Machine-learning estimates for possibly hypothetical materials (not simulated directly):

With ML-r2SCAN meta-GGA, we obtain for cubic Bi<sub>3</sub>PbTa<sub>4</sub>VY<sub>3</sub> (space group P-43m) an estimated band gap E<sub>g</sub> of 0.0 eV.
With ML-r2SCAN+rVV10 with HSE06 band edges, we obtain for a film of Ga(010) on WO<sub>3</sub>(010) (monoclinic tungsten trioxide structure) an n-type Schottky barrier of -0.1 eV.
With ML-r2SCAN meta-GGA, we obtain for Ba2RuO6 (space group Fm-3m) a bulk elastic modulus of 64 GPa.
With ML-r2SCAN+rVV10, we obtain for the (10-1) facet of monoclinic Ge<sub>3</sub>AsTe<sub>6</sub> (space group P2<sub>1</sub>/m) a specific surface energy of 0.2 J m-2.
Calculations on TiAlTcAgMo (space group Cm) with ML-r2SCAN, from the Fermi surface yield an average Drude plasma frequency of 3.3 eV.
Calculations on rhombohedral NbZrN<sub>2</sub> (space group R-3m) with ML-r2SCAN meta-GGA yield a ΔH<sub>f</sub> of -1.6 eV atom⁻¹.
Calculations on the junction between BiInO<sub>3</sub> and KTaO<sub>3</sub>, strained to KNbO<sub>3</sub> (001) with an ML model of a dielectric-dependent hybrid with spin–orbit coupling (remark: this method failed a lab check) yield a conduction band discontinuity ΔE<sub>c</sub> (positive if higher in KTaO<sub>3</sub>) of -0.6 eV.
With an ML model of a dielectric-dependent hybrid with spin–orbit coupling, we obtain for BaSnO3/LaLu0.75Y0.25O3 on K0.5Ag0.5TaO3(001) (remark: this method failed a lab check) a conduction band discontinuity ΔE<sub>c</sub> (positive if higher in LaLu<sub>0.75</sub>Y<sub>0.25</sub>O<sub>3</sub>) of 3.9 eV.
Calculations on Sc6Cu4Ge10Te (space group C2/m) with ML-DFT-LDA yield a bulk elastic modulus of 106 GPa.
Calculations on trigonal AcLiSe<sub>2</sub> (space group P-3m1) with ML-HSE06 hybrid DFT yield an estimated band gap E<sub>g</sub> of 2.7 eV.
With ML-r2SCAN+rVV10, we obtain for triclinic Ga<sub>21</sub>Si<sub>2</sub>As<sub>21</sub> (space group P1) a bulk elastic modulus of 73 GPa.
Calculations on tetragonal HfSc<sub>2</sub>N<sub>3</sub> (space group P4/nmm) with ML-LAK yield a ΔH<sub>f</sub> of -2.1 eV atom⁻¹.
Calculations on cubic Ga<sub>15</sub>SbN<sub>16</sub> (space group Im-3m) with ML-HSE06 hybrid DFT yield an estimated band gap E<sub>g</sub> of 0.0 eV.
Calculations on the (0001) facet of hexagonal WO<sub>2</sub> (space group P6<sub>3</sub>/mmc) with an ML model of the study of adsorption in HSE06 (starting from r2SCAN+rVV10's structures) yield a HSE06 adsorption energy of CO of 0.0 eV.
With ML-r2SCAN+rVV10, we obtain for GeTeO<sub>x</sub> glass (Ge:Te = 76:24) (remark: a learned potential made the glass) a Young's modulus of 48 GPa.
With ML-r2SCAN meta-GGA, we obtain for TiSnSi (space group Fdd2) a plasma energy ħω_p of 4.5 eV.
With ML-r2SCAN meta-GGA, we obtain for the (100) surface of Y3Cu2Ga (space group P4/mmm) an E<sub>vac</sub> − E<sub>F</sub> of 3.7 eV.
Calculations on Si on Al's site in AlSb (space group P63mc) with ML-HSE06 hybrid DFT (remark: further charges may be stable) yield a transition level ε(0/+) measured from the VBM of 1.3 eV.
Calculations on Cu2InZn2 (space group C2/c) with ML-r2SCAN meta-GGA yield a plasma energy ħω_p of 7.0 eV.
With ML-r2SCAN meta-GGA, we obtain for Sm2B3Sn5 (space group Cmc21) a bulk elastic modulus of 76 GPa.
With ML-r2SCAN+rVV10, we obtain for Ga<sub>0.73</sub>Zr<sub>0.27</sub>O<sub>1.64</sub> glass (remark: a learned potential made the glass) a Young's modulus of 119 GPa.
With ML-RPBE, we obtain for the (01-15) facet of rhombohedral Zr<sub>2</sub>CaLi<sub>2</sub>N<sub>4</sub> (space group R-3m) a RPBE adsorption energy of H of -0.1 eV.
Calculations on Nb<sub>0.55</sub>P<sub>0.29</sub>Zn<sub>0.16</sub>O<sub>2.26</sub> glass with ML-r2SCAN+rVV10 (remark: a learned potential made the glass) yield a Young's modulus of 62 GPa.
Calculations on Se<sub>0.41</sub>Ge<sub>0.35</sub>Sb<sub>0.24</sub> glass with an ML model of a learned potential yield a density ρ of 5.0 g/cm³.
With ML-r2SCAN+rVV10, we obtain for aluminum silicon oxynitride glass (Al<sub>0.59</sub>Si<sub>0.41</sub>O<sub>1.019</sub>N<sub>0.458</sub>) (remark: a learned potential made the glass) a density ρ of 2.9 g/cm³.
Calculations on silicon tantalum lanthanum oxynitride glass (Si<sub>0.52</sub>Ta<sub>0.34</sub>La<sub>0.14</sub>O<sub>1.255</sub>N<sub>0.564</sub>) with an ML model of a learned potential yield a density ρ of 5.2 g/cm³.
Calculations on orthorhombic ordered Ta<sub>1.5</sub>Nb<sub>1.5</sub>Ru (space group Immm) with ML-r2SCAN meta-GGA yield a G of 96 GPa.
Calculations on cubic SrP<sub>7</sub>O<sub>12</sub> (space group Im-3) with ML-r2SCAN+U yield a plasma energy ħω_p of 1.0 eV.
With ML-r2SCAN+rVV10 with HSE06 band edges, we obtain for a film of Rh(111) on Ta<sub>3</sub>N<sub>5</sub>(011) (pseudobrookite structure) an n-type Schottky barrier of 0.5 eV.
Calculations on the (10-12) facet of hexagonal V<sub>3</sub>Ti<sub>5</sub> (space group P6<sub>3</sub>/mcm) with ML-DFT (PBEsol) yield an E<sub>vac</sub> − E<sub>F</sub> of 4.0 eV.
With ML-r2SCAN+rVV10, we obtain for orthorhombic AlNa<sub>3</sub>Sb<sub>2</sub> (space group Ibam) an electron effective mass m* of 0.5 m_e.
With ML-r2SCAN+rVV10 with HSE06 band edges, we obtain for Pmmn Cu3Al(100) on I41/amd TiO2(101) (remark: this method failed a lab check) an n-type Schottky barrier of 0.1 eV.